{"compound": "Pb2SeBr2(11-26) slab", "space_group": "#166", "method": "ML-r2SCAN+rVV10", "ionization potential (IP) [eV]": 5.85}
{"compound": "Rb5AuSb2", "space_group": "#166", "system": "300 K", "method": "ML-r2SCAN", "κ_lat without phonon-isotope scattering [W/(m·K)]": 0.40}
{"compound": "junction between Si0.1875Ge0.78125Sn0.03125 and Ge (substrate: GaAs(110))", "method": "ML-HSE06 with spin–orbit coupling", "remark": "this method failed a lab check", "valence band lineup (Si0.1875Ge0.78125Sn0.03125 measured from Ge) [eV]": -0.10}
{"compound": "Ca3Zr6Mn2PbO18", "space_group": "P-1", "system": "(001) surface, from the bulk band edges", "method": "ML-HSE06", "ionization potential (IP) [eV]": 5.03}
{"compound": "Ni2VCu", "space_group": "#123", "method": "ML-r2SCAN", "estimated band-gap energy [eV]": 0.00}
{"compound": "amorphous Ho2O3 on Ge", "method": "ML-r2SCAN with hybrid band edges", "remark": "a learned potential made the glass; this method failed a lab check; 4f levels left out", "CBO (Ho2O3 relative to Ge) [eV]": 2.42}
{"compound": "Ca3Ir gate on a-HfO2, interfacial oxygen 7 nm⁻²", "method": "ML-r2SCAN", "remark": "a learned potential made the glass", "W_sep (unrelaxed) [J/m2]": 2.97}
{"compound": "KNi2AlO6", "space_group": "P63/m", "system": "O migration by the vacancy mechanism, charge: -2, path: the easiest", "method": "ML-r2SCAN on a learned potential's paths", "Em [eV]": 1.67}
{"compound": "BaIrIn", "space_group": "#62", "method": "ML-r2SCAN", "electrical resistivity at 300 K [micro-ohm cm]": 52}
{"compound": "non-crystalline La2O3-doped ZrO2 (11.7 mol% La2O3)", "method": "ML-r2SCAN+rVV10", "remark": "a learned potential made the glass", "ΔE_form [eV/atom]": -3.71}
{"compound": "La6MnSn2Se14", "space_group": "P3", "method": "ML-r2SCAN", "effective mass of holes [m_0]": 3.5}
{"compound": "barite-type BaSeO4", "system": "K_{Ba}", "method": "ML-r2SCAN with HSE06 band edges", "remark": "further charges may be stable", "trap level Et − Ev (0/1-) [eV]": 1.58}
{"compound": "NiB (111) covered by Cu (111), fit 3", "method": "ML-r2SCAN+rVV10", "remark": "this method failed a lab check", "W_sep [J/m2]": 3.35}
{"compound": "K6Al2Se3S3", "space_group": "P1", "method": "ML-DD-r2SCANH with spin-orbit coupling", "estimated band-gap energy [eV]": 4.84}
{"compound": "BaLu2O4", "space_group": "#199", "system": "300 K", "method": "ML-r2SCAN", "κ_lat without phonon-isotope scattering [W/(m·K)]": 3.8}
{"compound": "FeZn3Zr2(10-10) slab", "space_group": "#189", "method": "ML-r2SCAN", "surface energy σ [J/m2]": 1.68}